| crystal | method | remark | low-frequency dielectric constant |
|---|---|---|---|
| a-W0.56Si0.44O2.56 | ML-DFT (r2SCAN) | a learned potential made the glass | 7.0 |
| a-Ga0.18Ge0.15Te0.24S0.43 | ML-DFT (r2SCAN) | a learned potential made the glass | 13 |